Estimated by a model fitted to DFT

{"formula": "anatase (TiO2)", "case": "N interstitial adjacent to one Be atom in place of a host Ti atom", "xc": "estimated HSE06", "binding energy (positive if they attract) (Be_Ti(-2) + N_i(+1) → Be_Ti–N_i(-1)) [eV]": 1.15}
{"formula": "beta-Si3N4", "case": "C on Si's site next to interstitial Li", "xc": "surrogate HSE06", "binding energy of the neutral pair [eV]": 2.87}
{"formula": "wurtzite BeO", "case": "S at a site normally held by O adjacent to substitutional Si on the Be site", "xc": "ML-predicted HSE06", "complex binding energy with E_F at the valence band's top [eV]": -2.08}
{"formula": "bulk 2H-MoS2", "case": "Cl atom occupying a S site paired with a Mg_Mo substitution", "xc": "estimated HSE06", "binding energy associated with Cl_S(0) + Mg_Mo(-3) → Cl_S–Mg_Mo(-3) [eV]": 1.25}
{"formula": "wurtzite ZnO", "case": "Ag on Zn's site next to Ta on Zn's site", "xc": "ML-estimated HSE06", "binding energy (Fermi level at mid-gap) [eV]": 1.5}
{"formula": "rhombohedral perovskite LaAlO3", "case": "In on Al's site next to interstitial C", "xc": "ML-HSE06", "energy released by the reaction In_Al(0) + C_i(-2) → In_Al–C_i(-2) [eV]": 0.24}
{"formula": "zinc-blende InP", "sg": "F-43m", "case": "complex of a Cd_In substitution and gallium on the phosphorus site", "xc": "ML-predicted HSE06", "defect-pair binding energy for Cd_In(-1) + Ga_P(-1) → Cd_In–Ga_P(-2) [eV]": -0.19}
{"formula": "monoclinic HfO2", "case": "In on Hf's site next to Y on Hf's site", "xc": "ML-estimated HSE06", "defect-pair binding energy for In_Hf(+1) + Y_Hf(0) → In_Hf–Y_Hf(+1) [eV]": 0.99}
{"formula": "α-Al2O3", "case": "nearest-neighbour pair of substitutional Mg on the Al site and one Fe atom in place of a host Al atom", "xc": "ML-predicted HSE06", "complex binding energy with E_F at the conduction band's bottom [eV]": -0.85}
{"formula": "wurtzite GaN", "case": "nearest-neighbour pair of the Ga interstitial and the Na-on-Ga substitution", "xc": "ML-HSE06", "binding energy (positive if they attract) (Na_Ga(-1) + Ga_i(+3) → Na_Ga–Ga_i(+2)) [eV]": 3.86}
{"formula": "bixbyite Y2O3", "case": "calcium atom occupying an yttrium site next to a copper interstitial", "xc": "surrogate HSE06", "binding energy (positive if they attract) (Fermi level at mid-gap) [eV]": 0.5}
{"formula": "4H-SiC", "sg": "P63mc", "case": "O_C-Zn_Si pair", "xc": "ML-HSE06", "charge-conserving binding energy for O_C(+2) + Zn_Si(-2) → O_C–Zn_Si(0) [eV]": 3.33}